Estimated by a model fitted to DFT

## HfO2 [P21/c], diffusion of interstitial boron, monoclinic, charge state +1
estimated HSE06 results
migration barrier: 1.34 eV